At the ML-r²SCAN+rVV10 level, amorphous Ta51Zr35Al14 oxide (remark: a learned potential made the glass) shows a formation energy of -3.26 eV/atom.
At the ML-r²SCAN+rVV10 with HSE06 band edges level, a Nb(110) coating on paratellurite-structured TeO₂(100) shows an electron barrier of 1.78 eV.